Estimates, from a fitted model

Columns: ML-estimated highest optical mode frequency [wavenumbers]; ML-estimated ΔH_f [eV atom⁻¹]
K3NdPdF8 (potassium neodymium palladium fluoride) = 550, -3.09
VZn2As3 (vanadium zinc arsenide) = 330, -0.32
CrMnO3 = 670, -2.21
Ag2TeF8 = 610, -1.76
Cs2LiV(GeHf)6 = 350, -0.53
VCl5 (vanadium chloride) = 520, -1.08
AgBr0.9I0.1 = 110, -0.48
Cr2FeP4 (chromium iron phosphide) = 460, -0.50
Rb3TeH = 630, -0.82
Na3P5O14 = 1300, -2.46
Ba8Sr(GaN2)6 = 640, -0.78
Cs2RhC2 = 1900, -0.02
H2LiMn(CN)6 = 3000, 0.00
CoTi0.8Mn0.2O3 (cobalt titanium manganese oxide) = 730, -2.37
Fe2.6Mn0.0105Al0.1995O4 (iron manganese aluminum oxide) = 700, -1.82
Mn2Cu5S4H2O18 = 2000, -1.38
Sb2PdO6 (P321) = 750, -1.37
Sr0.6Ca0.4O (strontium calcium oxide) = 390, -3.17
LiBaVO4 = 910, -2.85
Fe2.77Pd0.23O4 = 660, -1.61
NaRbS2Pt = 340, -1.01
Eu3In0.92Nd0.08P3 = 280, -1.24
VTa3Si = 400, -0.34
NaLi2YF6 (sodium lithium yttrium fluoride) = 540, -3.65